Crystal, Space group, Method, DOS-weighted average phonon frequency ωav [cm^-1]
LiBi2(SiN2)2F3, C2/c, ML-r2SCAN, 403
Cd2GeS4, "I-42m, tetragonal", ML-r2SCAN, 199